# Approximate values from a learned model for known or invented materials (not first-principles results)

Formula	Space group	Functional	Result
Hf4N4Sc	I4/m, no. 87	ML-r²SCAN	elastic modulus c12 126 GPa
Ga2Mg5	P2/m, no. 10	ML-r²SCAN	Im ε_inter at ħω = 1.5 eV 48.5
MgRh2Y	Pmc2_1, no. 26	ML-r²SCAN	Im ε_inter at ħω = 0.5 eV 58
Ga2Se4Te	Pmn2_1, no. 31	ML-r²SCAN	cohesive energy per atom 3.07 eV/atom